Learned estimates of DFT results for real and hypothetical materials:

ML-r2SCAN+rVV10 predicts that a cubic Li2S (111)/cubic BAs (111)B junction (remark: this method failed a lab check) has an interfacial work of separation of 0.79 J/m2.